Estimated by a model fitted to DFT

Task: estimate the surrogate r²SCAN+rVV10 result for BeTe(110) with a CuInS₂(110) overlayer.
Answer: work of separation 1.3 J/m^2

Q: What does surrogate r²SCAN+rVV10 give for tetragonal ZrO₂(100) with a Ti₂GaC(0001) overlayer (remark: this method failed a lab check: work of separation)?
A: The work of separation is 2.57 J/m^2.

Q: What does surrogate r²SCAN+rVV10 give for BaTiF₆(112̄0) with a LiI(111) overlayer?
A: The work of separation is 0.39 J/m^2.

Q: What does surrogate r²SCAN+rVV10 give for MgPd(111) with an YAg(111) overlayer?
A: The work of separation is 2.87 J/m^2.

Q: What does surrogate r²SCAN+rVV10 give for V₂MoO₈(010) with a CrSb(0001) overlayer (remark: this method failed a lab check: work of separation)?
A: The work of separation is 3.3 J/m^2.

Q: What does surrogate r²SCAN+rVV10 give for K₃As(0001) with a MoC(112̄0) overlayer (remark: this method failed a lab check: work of separation)?
A: The work of separation is 1.3 J/m^2.

Q: What does surrogate r²SCAN+rVV10 give for Li₂O(111) with an InAs(111)A overlayer?
A: The work of separation is 0.34 J/m^2.

Q: What does surrogate r²SCAN+rVV10 give for K₂HgO₂(001) with a CoSn₂(110) overlayer (remark: this method failed a lab check: work of separation)?
A: The work of separation is 0.34 J/m^2.

Task: estimate the surrogate r²SCAN+rVV10 result for NaF(100) with a CuRhO₂(101̄4) overlayer.
Answer: work of separation 0.33 J/m^2

Q: What does surrogate r²SCAN+rVV10 give for Ta(100) with an YNi₂(111) overlayer?
A: The work of separation is 3.41 J/m^2.

Q: What does surrogate r²SCAN+rVV10 give for Ta₅Ge₃(110) with a Nb₃Pt(110) overlayer?
A: The work of separation is 5.07 J/m^2.

Q: What does surrogate r²SCAN+rVV10 give for Pt(111) deposited on LaB₆(111) (remark: this method has passed no lab check, and failed one on pairs that react)?
A: The work of separation is 3.28 J/m^2.